Estimates, from a fitted model

# ML-estimated atomic volume Ω [Å³/atom]; ML-estimated bulk modulus [gigapascals]; ML-estimated θ_D [kelvins]; ML-estimated formation enthalpy [eV/atom]; ML-estimated rigidity modulus [GPa]
PdGaGd₃S₇ 21.0 71 279 -1.7 33
Cu₂ErSi₂ 15.49 119 405 -0.57 70
CuP₄O₄Cl₂ 19.22 17.4 259 -1.3 12
La₂Al₄O₉ 12.13 149 571 -3.6 75
RbSe₄ 31.7 12.3 142 -0.46 7.3
VH4S6C4F 15.67 13.0 240 -0.21 7.9
Al₆Re₃Na₂ 16.90 107 353 -0.21 60
TiSrSi₃O₉ 12.69 119 598 -3.2 61